Estimates for ideal, clean interfaces

We ran surrogate r2SCAN+rVV10 on cubic Ir(111) deposited on cubic NdCd(111) and found that its work of separation per unit area is 3.82 J m⁻². When cubic YB12(110) deposited on HfO2(010) (Pbca) is calculated with surrogate r2SCAN+rVV10 (remark: this method failed a lab check: work of separation), the work of separation per unit area is 2.7 J m⁻².